Output of a DFT surrogate (not simulated directly):

Q: What does ML-DFT-r2SCAN give for SrCaMnGe4Rh3 in C2/m?
A: The daylight through a 10 nm film is 30.3 %.

Task: estimate the ML-DFT-r2SCAN result for hexagonal Sn<sub>2</sub>Co<sub>2</sub>Te in P6<sub>3</sub>/mmc, hexagonal.
Answer: daylight through a 10 nm film 23.1 %